SrMgZr$_2$Rh$_2$ (010) [Cmmm, orthorhombic] | ML-RPBE | CO adsorption energy using the revised PBE functional of Hammer, Hansen and Nørskov: -1.27 eV
CuIn$_3$P$_2$S$_2$ [P-4m2, tetragonal], In on the Cu site (InCu), defect formation energy minimized over growth conditions | ML-r²SCAN with HSE06 band edges (remark: further charges may be stable) | defect formation energy at mid-gap: 0.02 eV
non-crystalline Ge$_{0.54}$Se$_{0.36}$In$_{0.1}$ | ML-r2SCAN (remark: a learned potential made the glass) | static k value: 24.2
non-crystalline S$_{0.43}$Te$_{0.43}$As$_{0.14}$ | ML-r²SCAN+rVV10 (remark: a learned potential made the glass) | E-modulus: 16.8 GPa
non-crystalline aluminum lanthanum yttrium oxynitride (Al$_{0.46}$La$_{0.42}$Y$_{0.12}$O$_{0.396}$N$_{0.736}$) | ML-r²SCAN+rVV10 (remark: a learned potential made the glass) | volumetric mass density: 5.04 g/cm3
Ir(001) on Li2O(110) (antifluorite structure) | ML-r²SCAN+rVV10 with HSE06 band edges | Φ$_{Bn}$: 3.75 eV
Pb$_{0.5}$Ba$_{0.5}$SnO$_3$/SrTi$_{0.25}$Sn$_{0.75}$O$_3$ heterojunction, strained to Ba$_{0.5}$Pb$_{0.5}$Hf$_{0.5}$Ti$_{0.5}$O$_3$ (001) | an ML model of a dielectric-dependent hybrid + spin-orbit coupling (remark: this method failed a lab check) | conduction band offset (second layer relative to the first layer): 1.60 eV
RaAg$_2$O$_4$ [I4$_1$/a, tetragonal] | ML-r2SCAN | electronic dielectric constant: 7.06
Bi [Im-3m], (110) surface | ML-r2SCAN | specific surface energy: 0.30 J m⁻²
Ge$_{0.8125}$Si$_{0.1875}$/ZnTe$_{0.375}$Se$_{0.625}$ heterojunction, strained to InP (001) | ML-HSE06 + spin-orbit coupling (remark: this method failed a lab check) | conduction band offset (second layer relative to the first layer): 0.47 eV
Sc(0001) on top of BaO(110) | ML-r²SCAN+rVV10 with HSE06 band edges | Φ$_{Bn}$: -0.19 eV
β-Al$_{0.5}$In$_{0.25}$Ga$_{1.25}$O$_3$/β-Ga$_{1.5}$Al$_{0.5}$O$_3$ heterojunction, strained to β-Al$_{1.25}$Ga$_{0.75}$O$_3$ (001) | an ML model of a dielectric-dependent hybrid + spin-orbit coupling (remark: this method failed a lab check) | valence band offset (first layer relative to the second layer): 0.11 eV
YOF [R-3m, rhombohedral] | ML-r2SCAN | direction-averaged phonon thermal conductivity of the isotopically pure crystal at 300 K from the Boltzmann transport equation with r2SCAN: 7.5 W/mK
Sc$_3$MnAl$_3$Sn$_2$ [P-62m, hexagonal] | ML-r2SCAN | E$_f$: -0.51 eV/atom
CaCdVO$_3$Te [P2$_1$/m, monoclinic] | ML-B3LYP | E$_f$: -2.15 eV/atom
ZrTi$_2$O$_6$ [P6$_3$, hexagonal] | ML-r2SCAN | electronic dielectric constant: 5.85
Pnma CaTiO3(100) on Pnna BiTaO4(010) | ML-r²SCAN+rVV10 (remark: this method failed a lab check) | work per unit area to separate the interface into two free surfaces: 0.67 J m⁻²
AlAsS$_4$ (01-12) [P3$_1$21, trigonal] | ML-r2SCAN | specific surface energy: 0.22 J m⁻²
CaTi$_{0.25}$Zr$_{0.75}$O$_3$/Ca$_{0.5}$Ba$_{0.5}$ZrO$_3$ heterojunction, strained to LaAl$_{0.75}$In$_{0.25}$O$_3$ (001) | an ML model of a dielectric-dependent hybrid + spin-orbit coupling (remark: this method failed a lab check) | conduction band offset (second layer relative to the first layer): 0.36 eV
Sc$_2$CoZn$_{16}$ [R3m, rhombohedral] | ML-r2SCAN | incompressibility: 100 GPa
amorphous Fe66La34 | ML-r2SCAN (remark: a learned potential made the glass) | volumetric mass density: 6.80 g/cm3
Ba2(TeO3)3 [P63/m] | ML-r2SCAN | effective mass of electrons: 1.30 m_0
non-crystalline Se$_{0.43}$Ge$_{0.23}$As$_{0.17}$Te$_{0.17}$ | ML-r²SCAN+rVV10 (remark: a learned potential made the glass) | E-modulus: 18.1 GPa
Ba$_2$Cu(PO$_4$)$_2$ [P2$_1$/c, monoclinic] | ML-r²SCAN+U and HSE06 | electronic dielectric constant: 2.75